Values estimated by a neural network for real and hypothetical materials (not simulated directly).

With ML-r2SCAN with HSE06's shift, we obtain for glassy 26.9Bi2O3–33.1TeO2–29TiO2–11Al2O3 (mol%) (remark: a learned potential made the glass; this method failed a lab check) an estimated Tauc gap of 3.67 eV.

Calculations on glassy 79.4HfO2–14.8SiO2–5.8La2O3 (mol%) with ML-r2SCAN with HSE06's shift (remark: a learned potential made the glass; this method failed a lab check) yield an estimated Tauc gap of 5.65 eV.